None of the values below was calculated or measured; each is a machine-learned estimate of what the named method would yield. Some random noise has been added.

Entry for Sr(001) on Ti-ended Mn5Si3-type Ti5Si3(0001) with N at a dose of 5.6e14 cm^-2 trapped beneath the film (remark: this method has passed no lab check, and failed one on pairs that react): estimated r2SCAN+rVV10 separation energy per unit area (after relaxation, impurity kept on the side that minimizes the energy) = 1.58 J/m².
Here the work of separation after relaxation for the interface between Pt(111) and AlF3(01-12) (rhombohedral trifluoride structure) containing an amount of Ti equivalent to 0.90 ML (remark: this method failed a lab check: a work of adhesion's change between two substrates) is given by estimated r2SCAN+rVV10 as about 0.75 J/m².
Modelling the Sb(0001)-on-Ti-ended Ti2SnC(0001) (211 MAX structure) interface carrying 5.8 atoms of F per square nanometre (remark: this method has passed no lab check, and failed one on pairs that react) with estimated r2SCAN+rVV10, one finds that the relaxed work of adhesion is 1.03 J/m².
Our estimated r2SCAN estimate of the relaxed separation work (lower of the values for leaving the impurity on the film or on the substrate) for the Cd(0001)-on-LiTaO3(11-20) (lithium niobate structure) interface carrying C at 1/4 monolayer coverage (remark: not checked against measurements) is about 0.28 J/m².
The entry for Fe(110) on caesium chloride-type RuSi(110) with a sheet density of 4.2e14 F atoms per cm² between them (remark: this method has passed no lab check, and failed one on pairs that react) records the estimated r2SCAN+rVV10 impurity-modified work of separation as about 2.3 J/m².
Note on the Ru(0001)/PbO(001) (litharge structure) interface with a sheet density of 8.4e14 Zr atoms per cm² (remark: this method failed a lab check: a work of adhesion's change between two substrates): work of separation after relaxation with estimated r2SCAN+rVV10 is 1.5 J/m2.
Note on Ru(0001)/andalusite-type Al2SiO5(001) with 4.9e14 N atoms per square centimetre between film and substrate (remark: this method failed a lab check: a work of adhesion's change between two substrates): relaxed film-substrate work of separation with estimated r2SCAN+rVV10 is 0.94 J/m2.
For reference, the estimated r2SCAN work of adhesion (energy per area to part the interface into relaxed surfaces, leaving the impurity where the energy is lower) for W(110) deposited over 7.6e14 Si atoms per square centimetre on orthorhombic perovskite-type CaZrO3(001) (remark: not checked against measurements) is about 1.0 J/m².
Within estimated r2SCAN, the work of separation (relaxed separated slabs minus the joined interface, per unit area, with the impurity on its preferred side) for Zr(0001) deposited over 7.5 atoms of C per square nanometre on A-type sesquioxide-type La2O3(0001) (remark: not checked against measurements) comes to about 1.5 J/m².
The value we adopt for the estimated r2SCAN relaxed film-substrate work of separation of Sr-ended orthorhombic perovskite-type SrHfO3(010) coated with Mo(110), with S at an areal density of 6.0 nm^-2 at the boundary (remark: not checked against measurements) is 0.3 J/m².
The interfacial work of separation obtained with estimated r2SCAN for the interface between Cd(0001) and B-ended aluminium diboride-type ScB2(11-21) containing 13.1 atoms/nm² of H (remark: not checked against measurements) is 0.0 J/m².
Note that the estimated r2SCAN relaxed interfacial work of separation for Ag(001) on β-gallia-type Ga2O3(100) with a sheet density of 4.3e14 Mn atoms per cm² trapped beneath the film (remark: not checked against measurements) is 0.9 J/m².
Estimated interfacial work of separation for a film of Al(111) on Si3N4(10-10) (β-silicon nitride structure) with Zr at a coverage of 0.43 ML at the interface (remark: this method failed its lab check) (estimated r2SCAN+rVV10): 3.42 J/m².
The estimated r2SCAN prediction for the work of separation (relaxed separated slabs minus the joined interface, per unit area, with the impurity on its preferred side) of an overlayer of Ru(0001) on SrF2(111) (fluorite structure) with 8.7 S atoms per square nanometre at the buried interface (remark: not checked against measurements) is 0.0 J/m².
Applied to Ta-ended aluminium diboride-type TaB2(0001) coated with Sn(100), with 7.1e14 Cl atoms per square centimetre at the boundary (remark: this method has passed no lab check, and failed one on pairs that react), estimated r2SCAN+rVV10 gives the interfacial work of separation (both surfaces relaxed, impurity retained by the one that binds it more strongly) as 0.4 J/m2.
